Task: estimate the ML-r2SCAN meta-GGA result for V₇Bi₈HfO₃₂ (I4).
Answer: cohesive energy 5.23 eV/atom

Task: estimate the ML-r2SCAN+rVV10 result for In₇Bi₃N₂ (I4/mmm).
Answer: cohesive energy 2.93 eV/atom

Q: What does ML-r2SCAN meta-GGA give for Ta₅CrSi₂ (P4̄m2)?
A: The cohesive energy is 6.96 eV/atom.

Task: estimate the ML-r2SCAN meta-GGA result for CaZnAl₃ (I4mm).
Answer: cohesive energy 3.16 eV/atom

Q: What does ML-r2SCAN meta-GGA give for CdAlPSe (Amm2)?
A: The cohesive energy is 3.31 eV/atom.

Q: What does ML-r2SCAN meta-GGA give for Nb₂MnAs (P2₁/m)?
A: The cohesive energy is 5.12 eV/atom.

Q: What does ML-r2SCAN meta-GGA give for Au₃Se₂ (R32)?
A: The cohesive energy is 3.02 eV/atom.

Task: estimate the ML-r2SCAN meta-GGA result for Ti₁₄Co₁₂AgGePt (Pmm2).
Answer: cohesive energy 5.03 eV/atom

Task: estimate the ML-r2SCAN meta-GGA result for MgFe₃Co₄ (Ccc2).
Answer: cohesive energy 4.38 eV/atom

Task: estimate the ML-r2SCAN meta-GGA result for MoFe₆Ga (P6̄m2).
Answer: cohesive energy 4.46 eV/atom

Q: What does ML-r2SCAN+rVV10 give for GdSb₂S₂Br₈ (Pbcn)?
A: The cohesive energy is 3.11 eV/atom.

Task: estimate the ML-r2SCAN+rVV10 result for C₁₈H₁₆N₆ (P2₁/c).
Answer: cohesive energy 5.07 eV/atom